compound	space group	system	theory	migration barrier [eV]
Au2SiSe3	P21/c	Se migration by the interstitial mechanism, path: the easiest	ML-r2SCAN+rVV10 on a learned potential's paths	0.51
BaInGaO4	R3m	Ba migration by the vacancy mechanism, charge: 2, path: the easiest	ML-r2SCAN on a learned potential's paths	1.80